A fitted model's guesses for possibly hypothetical materials (not first-principles results):

LiSi<sub>2</sub>Sb<sub>3</sub> [Pbcn, no. 60], (110) surface plane by ML-r²SCAN => E<sub>vac</sub> − E<sub>VBM</sub> 4.6 eV
Sb<sub>3</sub>N<sub>2</sub>O<sub>2</sub>F<sub>11</sub> [Pm, no. 6], (20-1) surface plane by ML-r²SCAN+rVV10 => E<sub>vac</sub> − E<sub>VBM</sub> 9.5 eV
copper chromium iridium oxide Cu<sub>3</sub>Cr<sub>2</sub>IrO<sub>6</sub> [C2/m, no. 12], (31-1) surface plane by ML-r²SCAN+rVV10 => E<sub>vac</sub> − E<sub>VBM</sub> 4.8 eV
AcOBr [P4/nmm, no. 129], (001) surface plane by ML-r²SCAN+rVV10 => E<sub>vac</sub> − E<sub>VBM</sub> 7.2 eV
Cu2ZnSiTe2S2 [C2], (001) surface by ML-r²SCAN => E<sub>vac</sub> − E<sub>VBM</sub> 5.1 eV
radium scandium oxide RaSc<sub>2</sub>O<sub>4</sub> [C2/c, no. 15], (001) surface plane by ML-r²SCAN => E<sub>vac</sub> − E<sub>VBM</sub> 4.5 eV
palladium thorium selenide PdTh<sub>2</sub>Se<sub>4</sub> [Fdd2, no. 43], (100) surface plane by ML-r²SCAN+rVV10 => E<sub>vac</sub> − E<sub>VBM</sub> 5.0 eV
K2SrNb2O7 [C2/m], (001) surface by ML-r²SCAN => E<sub>vac</sub> − E<sub>VBM</sub> 4.3 eV
CsP2IO8 [C2/m], (010) surface by ML-r²SCAN => E<sub>vac</sub> − E<sub>VBM</sub> 7.3 eV
tin selenide SnSe<sub>2</sub> [R-3m, no. 166], (0001) surface plane by ML-r²SCAN+rVV10 => E<sub>vac</sub> − E<sub>VBM</sub> 6.3 eV
MnSrAsH [P4/nmm, no. 129], (100) surface plane by ML-r²SCAN => E<sub>vac</sub> − E<sub>VBM</sub> 3.8 eV
radium tantalum vanadium oxide Ra<sub>3</sub>Ta<sub>2</sub>VO<sub>9</sub> [P-3m1, no. 164], (01-14) surface plane by ML-r²SCAN+U+rVV10 => E<sub>vac</sub> − E<sub>VBM</sub> 2.7 eV
potassium lithium aluminum arsenide K<sub>2</sub>LiAlAs<sub>2</sub> [Ibam, no. 72], (010) surface plane by ML-r²SCAN => E<sub>vac</sub> − E<sub>VBM</sub> 1.8 eV
AlGaZnAs<sub>2</sub>S [P3m1, no. 156], (11-20) surface plane by ML-r²SCAN => E<sub>vac</sub> − E<sub>VBM</sub> 5.5 eV
KLu(SeO4)2 [R-3], (0001) surface by ML-r²SCAN+rVV10 => E<sub>vac</sub> − E<sub>VBM</sub> 6.6 eV
C<sub>5</sub>H<sub>9</sub>NO<sub>3</sub>S [P-1, no. 2], (001) surface plane by ML-r²SCAN => E<sub>vac</sub> − E<sub>VBM</sub> 5.7 eV
strontium aluminum oxide SrAl<sub>2</sub>O<sub>4</sub> [P2<sub>1</sub>/c, no. 14], (100) surface plane by ML-r²SCAN => E<sub>vac</sub> − E<sub>VBM</sub> 5.1 eV
La<sub>2</sub>OSeF<sub>2</sub> [R-3m, no. 166], (10-11) surface plane by ML-GGA-PBEsol => E<sub>vac</sub> − E<sub>VBM</sub> 5.1 eV
magnesium tin titanium phosphide Mg<sub>2</sub>SnTiP<sub>4</sub> [I-42m, no. 121], (102) surface plane by ML-r²SCAN => E<sub>vac</sub> − E<sub>VBM</sub> 5.4 eV
thallium cadmium tin selenide Tl<sub>2</sub>CdSnSe<sub>4</sub> [I-42m, no. 121], (100) surface plane by ML-r²SCAN+rVV10 => E<sub>vac</sub> − E<sub>VBM</sub> 5.8 eV
Bi<sub>5</sub>In<sub>4</sub>AgLi<sub>2</sub>F<sub>30</sub> [P-3, no. 147], (0001) surface plane by ML-r²SCAN => E<sub>vac</sub> − E<sub>VBM</sub> 6.9 eV
PaTa2In3O12 [P-1], (011) surface by ML-r²SCAN => E<sub>vac</sub> − E<sub>VBM</sub> 7.1 eV
lead silver oxide PbAg<sub>2</sub>O<sub>3</sub> [Immm, no. 71], (010) surface plane by ML-r²SCAN => E<sub>vac</sub> − E<sub>VBM</sub> 5.6 eV
KNa<sub>5</sub>O<sub>6</sub> [Amm2, no. 38], (100) surface plane by ML-r²SCAN+rVV10 => E<sub>vac</sub> − E<sub>VBM</sub> 2.7 eV
Cd<sub>2</sub>MgTe<sub>2</sub>S [Cmc2<sub>1</sub>, no. 36], (001) surface plane by ML-r²SCAN => E<sub>vac</sub> − E<sub>VBM</sub> 6.0 eV
InScS3 [Pnma], (121) surface by ML-r²SCAN+rVV10 => E<sub>vac</sub> − E<sub>VBM</sub> 6.4 eV
orthorhombic perovskite CrScO<sub>3</sub>, (121) surface plane by ML-r²SCAN+U => E<sub>vac</sub> − E<sub>VBM</sub> 5.6 eV
silver yttrium tantalum oxide Ag<sub>2</sub>Y<sub>2</sub>Ta<sub>2</sub>O<sub>9</sub> [P-3c1, no. 165], (0001) surface plane by ML-r²SCAN+U => E<sub>vac</sub> − E<sub>VBM</sub> 5.6 eV
potassium lead oxide K<sub>2</sub>PbO<sub>2</sub> [P-1, no. 2], (01-1) surface plane by ML-r²SCAN => E<sub>vac</sub> − E<sub>VBM</sub> 3.5 eV
rhodium uranium oxide Rh<sub>2</sub>UO<sub>6</sub> [P4<sub>2</sub>/mnm, no. 136], (110) surface plane by ML-r²SCAN => E<sub>vac</sub> − E<sub>VBM</sub> 5.7 eV
silver zinc indium selenide AgZnInSe<sub>3</sub> [Cc, no. 9], (010) surface plane by ML-r²SCAN+D4 => E<sub>vac</sub> − E<sub>VBM</sub> 5.8 eV
barium lutetium fluoride BaLuF<sub>5</sub> [C2/c, no. 15], (010) surface plane by ML-r²SCAN => E<sub>vac</sub> − E<sub>VBM</sub> 8.4 eV